Estimated by a model fitted to DFT

| Formula | Method | Remark | Work of separation [J/m²] |
|---|---|---|---|
| Pnma ZrGe(001) on Pnnm Pd2B(010) | estimated r²SCAN+rVV10 | - | 2.4 |
| I4/mcm Nb5Si3(110) on F-43m CdS(110) | estimated r²SCAN+rVV10 | this method failed a lab check: work of separation | 2.3 |
| Fd-3m LiZn(111) on Fm-3m YH2(111) | estimated r²SCAN+rVV10 | - | 0.9 |
| hexagonal ZrB2(10-11) on a cubic Cu3NbS4(110) substrate | estimated r²SCAN+rVV10 | this method failed a lab check: work of separation | 1.6 |